Estimated by a model fitted to DFT

Formula	Case	Theory	Migration barrier [eV]
aluminum nitride AlN	diffusion of interstitial Ar, charge state 0	estimated DFT (r2SCAN)	0.88